Estimates, from a fitted model

Columns: ML-estimated volume per atom [Å³]; ML-estimated room-temperature thermal conductivity [W/(m K)]
Sr2MnSn2O7 (P-421m): 14.64 2.25
Al3 Cu3 F25 Na6 Sr2: 12.50 1.66
C<sub>10</sub>H<sub>22</sub>F<sub>4</sub>Se<sub>2</sub>S: 9.89 1.69
Ba3Y4V2O14: 15.08 1.71
CeZn2C2 (I4/mmm): 14.28 5.3
Ca5 In2 O18 Sb4: 12.36 2.25
Al2 Br1 La2: 27.1 13.4
H3 O7 S1 Tb1 Zn1: 10.15 1.38
KH4C2IN2O2: 14.00 1.16
Au1 Ba2 (I4/mmm, #139): 43.4 7.8
Cl6 Ga1 Na3: 24.1 0.96
Cd1 Ge4 H6 O2 S4: 17.18 1.40
MgH10S2As4O8: 12.11 1.46
Au1 O6 Rb3 W1: 18.31 0.98
MoSi<sub>1.98</sub>Al<sub>0.02</sub>: 13.40 26.0
Mn3 O18 Se6 Sr2: 14.66 1.44
H4 K1 Li1 O7 Si2: 10.86 1.37
K2 O2 Pt1: 16.98 2.95
Br7 Cd6 Sb5: 30.7 0.79
NaNiC2N4HS2: 15.65 2.88
Ba9Lu2Ge6O24: 16.45 1.85
Gd2Os3WO12: 12.23 3.50
LiAlC<sub>3.6</sub>Ru<sub>0.4</sub>O<sub>8</sub>: 13.63 3.04
HMn7O12: 9.59 3.89
Ho1 Se1 Sn2: 25.5 15.4
Ba1 Hg1 La2 S5 (I4/mcm, #140): 25.7 0.78
Ca<sub>0.97</sub>Co<sub>0.03</sub>Cr<sub>2</sub>V<sub>2</sub>O<sub>8</sub>: 11.27 3.17
Cl10 Cs4 Cu4 O1 (C2/c, #15): 27.8 0.57
Cs2BiF6: 21.1 0.88
O8 Sr2 Ta2 Zn1 (P2<sub>1</sub>/c, #14): 13.15 1.52
Cd1 Er1: 24.9 22.1
Fe6 Ge6 Tm1: 13.90 4.13